Q: What does ML-r2SCAN+rVV10 give for La16H24Cl2N2O4 (P-1, No. 2)?
A: The elastic modulus c33 is 108 GPa.

Task: estimate the ML-r2SCAN+rVV10 result for Al10Bi3Te3 (P-62m, No. 189).
Answer: reflectance trough wavelength 530 nm

Q: What does ML-hybrid DFT (HSE06) give for AgIn(CO3)2 (R-3, No. 148)?
A: The linear birefringence is 0.192.

Task: estimate the ML-r2SCAN, against HSE06's band edges result for the Li_i defect in BeGeN2 (Pca21, No. 29).
Answer: depth of the deepest CTL from the closest band edge 0.63 eV